Surrogate-model predictions for real and hypothetical materials (not first-principles results):

SnPtGeO$_{6}$ [P-31c] was studied in ML-r2SCAN+U, where its K/μ equals 1.92. Within ML-r²SCAN, SrScNiP$_{2}$ [P6$_{3}$mc] is found to have a K/μ of 1.74.